Machine-learning estimates, not calculations

1. WC(101̄0) (P6̄m2) deposited on TlBiTe₂(101̄4) (R3̄m): surrogate r2SCAN+rVV10 (remark: this method failed a lab check: work of separation) interface separation energy 1 J/m2
2. Co₂FeAl(110) (Fm3̄m) deposited on Nb₂AlC(0001) (P6₃/mmc): surrogate r2SCAN+rVV10 interface separation energy 5 J/m2
3. Fm-3m YB12(100) on Cmcm ZrSi(111): surrogate r2SCAN+rVV10 interface separation energy 3.2 J/m2
4. Pm-3m TmTl(110) on P-43m Cu3VS4(100): surrogate r2SCAN+rVV10 (remark: this method failed a lab check: work of separation) interface separation energy 1.8 J/m2